formula & space group & system & functional & remark & result \\
\hline
ZnTe (110)–RhO2 interface & - & - & ML-r2SCAN meta-GGA & - & interface energy -1.2 J/m² \\
TiC (100)/ML WSSe (S side down) junction & - & - & ML-r2SCAN+rVV10 & - & energy per unit area to separate the interface into unrelaxed slabs 0.4 J/m² \\
amorphous Pt70Y30 oxide & - & - & ML-r2SCAN with HSE06's shift & a learned potential made the glass; this method failed a lab check & predicted optical band gap Eg from the Tauc plot 3.8 eV \\
Zn (0001)/ML PtTe2 junction & - & - & ML-r2SCAN+rVV10 & - & energy per unit area to separate the interface into unrelaxed slabs 0.6 J/m² \\
Tc(HCl2)Cl4 & P-1 & - & ML-r2SCAN+rVV10 & - & effective mass of electrons 5 mₑ \\
a-Al0.86W0.14Ox & - & - & ML-r2SCAN meta-GGA & a learned potential made the glass & static dielectric constant 9 \\
orthorhombic CaLaNiPd & Amm2 & - & ML-r2SCAN meta-GGA & - & K0 56 GPa \\
P4/nmm ZrSiS(001) on R-3m Ba3V2O8(01-15), fit 3 & - & - & ML-r2SCAN+rVV10 with HSE06 band edges & this method failed a lab check & n-SBH 1.4 eV \\
film of Zr (0001) on Si3N4 (10−10) (α-silicon nitride type) & - & - & ML-r2SCAN+rVV10 with HSE06 band edges & - & n-SBH 3.3 eV \\
(001)-oriented monoclinic Al(SO4)F surface & C2/c & from the bulk band edges & ML-r2SCAN meta-GGA & - & IP 10.4 eV \\
Ba2CeAg5S6 & C2/m & (010) surface & ML-r2SCAN meta-GGA & - & specific surface energy 0.6 J/m² \\
Ti5Pd9P7 & Amm2 & (160) surface & ML-RPBE & - & RPBE adsorption energy of CH3 0.4 eV \\
CdZnTe2 (110)–MoIr3 interface & - & - & ML-r2SCAN with HSE06 band edges & this method failed a lab check & n-SBH 0.5 eV \\
AgMgBiS3 & P213 & - & ML-r2SCAN meta-GGA & - & K0 40 GPa \\
crystalline VN on a-ZrO2, with 4.5 interfacial O atoms per nm² & - & - & ML-r2SCAN meta-GGA & a learned potential made the glass & work per unit area to separate the interface without relaxation 3.8 J/m² \\
amorphous silicon yttrium titanium oxynitride (Si0.8Y0.15Ti0.05O1.128N0.531) & - & - & ML-r2SCAN meta-GGA & a learned potential made the glass & energy of formation -2.4 eV/atom \\